ML estimates for known or invented materials

CsNbOBr4 in C2, neutral O vacancy, O-rich / ML-r2SCAN+rVV10 / formation energy 5.29 eV
KInSi2O6 in C2/c, neutral In vacancy, In-rich / ML-r²SCAN / formation energy 10.84 eV